Estimated by a model fitted to DFT

surrogate HSE06 run on wurtzite GaN, Be on the Ga site paired with substitutional Zr on the Ga sublattice finished: binding energy for E_F pinned at the valence band's top = 0.19 eV
ML-HSE06 run on 4H-SiC, nearest-neighbor pair of a V_C vacancy and a Te_Si substitution finished: energy released by the reaction Te_Si(+2) + v_C(0) → Te_Si–v_C(+2) = 2.31 eV